A fitted model's guesses for possibly hypothetical materials (not first-principles results)

an ML model of a dielectric-dependent hybrid+SOC predicts that the SrGeO₃/SrₓPb₁₋ₓTiO₃ (x = 0.5) heterojunction, strained to LSAT (001) (remark: this method failed a lab check) has a hole barrier from the first layer into the second of -1.18 eV. an ML model of a dielectric-dependent hybrid+SOC predicts that LaAl0.5Y0.5O3/NaTaO3 on Ca0.5Pb0.5Zr0.5Sn0.5O3(001) (remark: this method failed a lab check) has a hole barrier from the first layer into the second of -0.05 eV. an ML model of a dielectric-dependent hybrid+SOC gives the PbHfO₃/LaYO₃ heterojunction, strained to KTaO₃ (001) (remark: this method failed a lab check) a hole barrier from the first layer into the second of 0.66 eV. an ML model of a dielectric-dependent hybrid+SOC gives the β-Al₁.₂₅In₀.₅Ga₀.₂₅O₃/β-(AlₓGa₁₋ₓ)₂O₃ (x = 0.375) heterojunction, strained to β-Al₀.₅In₀.₂₅Ga₁.₂₅Se₃ (2̄01) (remark: this method failed a lab check) a hole barrier from the first layer into the second of 0.05 eV. an ML model of a dielectric-dependent hybrid+SOC predicts that the AgNbO₃/CaₓPb₁₋ₓSnO₃ (x = 0.5) heterojunction, strained to Sr₀.₅Ca₀.₅TiO₃ (001) (remark: this method failed a lab check) has a hole barrier from the first layer into the second of -0.06 eV. an ML model of a dielectric-dependent hybrid+SOC gives the La₀.₅Y₀.₅Al₀.₇₅Sc₀.₂₅O₃/NaSbO₃ heterojunction, strained to PbTiO₃ (001) (remark: this method failed a lab check) a hole barrier from the first layer into the second of 0.56 eV. an ML model of a dielectric-dependent hybrid+SOC predicts that the β-Al₀.₂₅In₀.₂₅Ga₁.₅O₃/β-AlInₓGa₁₋ₓO₃ (x = 0.25) heterojunction, strained to β-In₀.₂₅Ga₁.₇₅O₃ (010) (remark: this method failed a lab check) has a hole barrier from the first layer into the second of 0.09 eV. an ML model of a dielectric-dependent hybrid+SOC gives β-Al0.5Ga1.5O3/β-Al0.25In0.25Ga1.5O3 on β-Al0.5Ga1.5O3(001) (remark: this method failed a lab check) a hole barrier from the first layer into the second of -0.02 eV. an ML model of a dielectric-dependent hybrid+SOC predicts that the Sr₀.₅Pb₀.₅Sn₀.₇₅Hf₀.₂₅O₃/YScO₃ heterojunction, strained to SrHfO₃ (001) (remark: this method failed a lab check) has a hole barrier from the first layer into the second of 0.34 eV. an ML model of a dielectric-dependent hybrid+SOC predicts that AgTa0.75Nb0.25O3/Ba0.5Pb0.5Sn0.25Ti0.75O3 on La0.5Bi0.5GaO3(001) (remark: this method failed a lab check) has a hole barrier from the first layer into the second of -0.07 eV. an ML model of a dielectric-dependent hybrid+SOC gives the PbZrₓHf₁₋ₓO₃ (x = 0.25)/PbTiO₃ heterojunction, strained to K₀.₅Ag₀.₅Ta₀.₇₅Sb₀.₂₅O₃ (001) (remark: this method failed a lab check) a hole barrier from the first layer into the second of -0.25 eV. an ML model of a dielectric-dependent hybrid+SOC gives the KTaₓNb₁₋ₓO₃ (x = 0.75)/LaAlₓSc₁₋ₓO₃ (x = 0.75) heterojunction, strained to LaAlO₃ (001) (remark: this method failed a lab check) a hole barrier from the first layer into the second of -0.19 eV. an ML model of a dielectric-dependent hybrid+SOC predicts that the β-(AlₓGa₁₋ₓ)₂O₃ (x = 0.75)/β-Al₀.₇₅In₀.₅Ga₀.₇₅O₃ heterojunction, strained to β-Ga₂O₃ (010) (remark: this method failed a lab check) has a hole barrier from the first layer into the second of -0.17 eV. an ML model of a dielectric-dependent hybrid+SOC predicts that PbHf0.25Ti0.75O3/NaSbO3 on KTaO3(001) (remark: this method failed a lab check) has a hole barrier from the first layer into the second of 1.62 eV. an ML model of a dielectric-dependent hybrid+SOC predicts that β-Al1.25In0.25Ga0.5O3/β-Al1.5In0.5O3 on β-AlGaO3(−201) (remark: this method failed a lab check) has a hole barrier from the first layer into the second of -0.10 eV. an ML model of a dielectric-dependent hybrid+SOC predicts that the PbHfO₃/LaAlₓY₁₋ₓO₃ (x = 0.75) heterojunction, strained to La₀.₅Bi₀.₅LuO₃ (001) (remark: this method failed a lab check) has a hole barrier from the first layer into the second of 0.63 eV. an ML model of a dielectric-dependent hybrid+SOC predicts that the KTaₓSb₁₋ₓO₃ (x = 0.5)/BaSnO₃ heterojunction, strained to LaScO₃ (001) (remark: this method failed a lab check) has a hole barrier from the first layer into the second of 0.13 eV. an ML model of a dielectric-dependent hybrid+SOC predicts that β-Al1.25In0.25Ga0.5O3/β-Al1.5In0.25Ga0.25O3 on β-Al0.75Ga1.25O3(−201) (remark: this method failed a lab check) has a hole barrier from the first layer into the second of 0.07 eV. an ML model of a dielectric-dependent hybrid+SOC gives the Ca₀.₅Pb₀.₅Sn₀.₇₅Ti₀.₂₅O₃/SrZrO₃ heterojunction, strained to Ba₀.₅Ca₀.₅TiO₃ (001) (remark: this method failed a lab check) a hole barrier from the first layer into the second of 1.41 eV. an ML model of a dielectric-dependent hybrid+SOC gives the SrZrₓGe₁₋ₓO₃ (x = 0.25)/SrₓPb₁₋ₓTiO₃ (x = 0.5) heterojunction, strained to YGaO₃ (001) (remark: this method failed a lab check) a hole barrier from the first layer into the second of -1.36 eV. an ML model of a dielectric-dependent hybrid+SOC gives LaGa0.5Lu0.5O3/PbHfO3 on Sr0.5Pb0.5ZrO3(001) (remark: this method failed a lab check) a hole barrier from the first layer into the second of -0.53 eV. an ML model of a dielectric-dependent hybrid+SOC predicts that the β-(AlₓGa₁₋ₓ)₂O₃ (x = 0.375)/β-AlInₓGa₁₋ₓO₃ (x = 0.5) heterojunction, strained to β-AlGaO₃ (001) (remark: this method failed a lab check) has a hole barrier from the first layer into the second of -0.22 eV. an ML model of a dielectric-dependent hybrid+SOC predicts that the Ba₀.₅Pb₀.₅Hf₀.₂₅Ti₀.₇₅O₃/PbSnO₃ heterojunction, strained to PbHf₀.₇₅Sn₀.₂₅O₃ (001) (remark: this method failed a lab check) has a hole barrier from the first layer into the second of 0.06 eV. an ML model of a dielectric-dependent hybrid+SOC gives the SrHfₓSn₁₋ₓO₃ (x = 0.5)/BaSnₓGe₁₋ₓO₃ (x = 0.5) heterojunction, strained to Ba₀.₅Sr₀.₅Sn₀.₅Ge₀.₅O₃ (001) (remark: this method failed a lab check) a hole barrier from the first layer into the second of -0.39 eV. an ML model of a dielectric-dependent hybrid+SOC gives β-In0.25Ga1.75O3/β-Al1.5Ga0.5O3 on β-Al0.75Ga1.25O3(001) (remark: this method failed a lab check) a hole barrier from the first layer into the second of 0.36 eV. an ML model of a dielectric-dependent hybrid+SOC predicts that the PbZrO₃/NaNbₓSb₁₋ₓO₃ (x = 0.75) heterojunction, strained to La₀.₅Bi₀.₅Al₀.₇₅Sc₀.₂₅O₃ (001) (remark: this method failed a lab check) has a hole barrier from the first layer into the second of 1.41 eV. an ML model of a dielectric-dependent hybrid+SOC predicts that the LaAlO₃/SrZrO₃ heterojunction, strained to SrTiO₃ (001) (remark: this method failed a lab check) has a hole barrier from the first layer into the second of 0.47 eV. an ML model of a dielectric-dependent hybrid+SOC predicts that the BiGaO₃/Ba₀.₅Pb₀.₅Sn₀.₂₅Ti₀.₇₅O₃ heterojunction, strained to PbSn₀.₅Ti₀.₅O₃ (001) (remark: this method failed a lab check) has a hole barrier from the first layer into the second of 0.31 eV. an ML model of a dielectric-dependent hybrid+SOC predicts that β-Al1.25In0.25Ga0.5O3/β-Al1.5Ga0.5O3 on β-Al0.25Ga1.75O3(010) (remark: this method failed a lab check) has a hole barrier from the first layer into the second of -0.01 eV. an ML model of a dielectric-dependent hybrid+SOC predicts that CaSnO3/SrHf0.75Sn0.25O3 on LaScO3(001) (remark: this method failed a lab check) has a hole barrier from the first layer into the second of -0.09 eV. an ML model of a dielectric-dependent hybrid+SOC gives β-AlIn0.5Ga0.5O3/β-Al0.5In0.5GaO3 on β-Al1.25Ga0.75O3(−201) (remark: this method failed a lab check) a hole barrier from the first layer into the second of -0.19 eV. an ML model of a dielectric-dependent hybrid+SOC gives the β-Al₀.₂₅In₀.₂₅Ga₁.₅O₃/β-(InₓGa₁₋ₓ)₂O₃ (x = 0.125) heterojunction, strained to β-Al₀.₅In₀.₂₅Ga₁.₂₅O₃ (2̄01) (remark: this method failed a lab check) a hole barrier from the first layer into the second of -0.01 eV.